ML-r2SCAN+rVV10 with HSE06 band edges gives NdCuS2(001) (P21/c) on a ScAlO3(100) (Pnma) substrate (remark: 4f levels left out) a VBO (NdCuS2 relative to ScAlO3) of 2.99 eV. ML-r2SCAN+rVV10 with HSE06 band edges predicts that Na2PtO2(001) (Immm) on a ScPO4(100) (I41/amd) substrate has a VBO (Na2PtO2 relative to ScPO4) of 3.86 eV. ML-r2SCAN+rVV10 with HSE06 band edges predicts that CuInO2(11-20) (R-3m) on a SnO(001) (P4/nmm) substrate has a VBO (CuInO2 relative to SnO) of -0.62 eV. ML-r2SCAN+rVV10 with HSE06 band edges gives InN(10-10) (P63mc) on a Ca3WO6(010) (P21/c) substrate a VBO (InN relative to Ca3WO6) of 2.17 eV. ML-r2SCAN+rVV10 with HSE06 band edges gives SrWO4(101) (I41/a) on a SiO2(001) (P41212) substrate a VBO (SrWO4 relative to SiO2) of 0.66 eV. ML-r2SCAN+rVV10 with HSE06 band edges gives La2SiO5(10-1) (P21/c) on a Sb2S3(100) (Pnma) substrate a VBO (La2SiO5 relative to Sb2S3) of -1.71 eV. ML-r2SCAN+rVV10 with HSE06 band edges gives InN(11-20) (P63mc) on a Na3AgO2(001) (Ibam) substrate a VBO (InN relative to Na3AgO2) of 0.17 eV. ML-r2SCAN+rVV10 with HSE06 band edges gives Ca3BiN(100) (Pm-3m) on a BaGeF6(10-10) (R-3m) substrate a VBO (Ca3BiN relative to BaGeF6) of 7.04 eV. ML-r2SCAN+rVV10 with HSE06 band edges predicts that P-3m1 ZrS2(0001) on P63/mmc InGaO3(0001) has a VBO (ZrS2 relative to InGaO3) of 1.15 eV. ML-r2SCAN+rVV10 with HSE06 band edges gives KCl(100) (Fm-3m) on an Ag2SiS3(001) (P21/c) substrate a VBO (KCl relative to Ag2SiS3) of -1.97 eV. ML-r2SCAN+rVV10 with HSE06 band edges gives MgI2(01-11) (P-3m1) on a SiSe2(110) (Ibam) substrate a VBO (MgI2 relative to SiSe2) of 0.01 eV. ML-r2SCAN+rVV10 with HSE06 band edges predicts that Pnma LaAsTe(101) on Pn-3m Ag2O(100) has a VBO (LaAsTe relative to Ag2O) of 0.95 eV.